Estimates for ideal, clean interfaces

When the LaPd₃ (100)/YPtSb (100) interface is calculated with ML-estimated r2SCAN+rVV10 (remark: this method failed a lab check: work of separation), the interface separation energy is 2.6 J/m^2.